Properties predicted by machine learning for possibly hypothetical materials

- amorphous Ga0.8Y0.2O1.5 in contact with GaN: ML-r2SCAN with hybrid band edges (remark: a learned potential made the glass; this method failed a lab check) electron barrier 0.61 eV
- amorphous Ti0.8Sc0.2O1.9 on monolayer WSe2: ML-r2SCAN with hybrid band edges (remark: a learned potential made the glass; this method failed a lab check) electron barrier -0.11 eV